# Output of a DFT surrogate for real and hypothetical materials

Crystal & Space group & Functional & Result \\
\hline
SbTe2Al & C2/m & ML-DFT (r2SCAN) & ΔH$_{f}$ (incl. SOC) -0.27 eV atom⁻¹ \\
Hf2Co & I4/mcm & ML-DFT (r2SCAN) & cell volume per atom 17.9 Å3/atom \\
tetragonal CsKLuSc$_{3}$W$_{3}$O$_{16}$ & P$\bar{4}$, No. 81 & ML-DFT (r2SCAN) & Debye temperature 374 K \\
triclinic BaAg$_{2}$SiS$_{3}$Se & P1, No. 1 & ML-DFT (r2SCAN) & electronic band gap at the r2SCAN level without SOC 1.16 eV \\